Values estimated by a neural network for materials that may not exist (not calculations).

Compound, Symmetry, Method, Interband contribution to ε2 at 2 eV
cubic NdNb₃, "Pm-3m, no. 221", ML-r2SCAN meta-GGA, 19.7
cubic NiGaAuZn, "F-43m, no. 216", ML-r2SCAN meta-GGA, 12.3